Estimated by a model fitted to DFT

| compound | method | remark | work of separation [J m-2] |
|---|---|---|---|
| Pm-3m YZn(100)/P-3m1 ZrS<sub>2</sub>(0001) junction | estimated r²SCAN+rVV10 | this method failed a lab check: work of separation | 2.39 |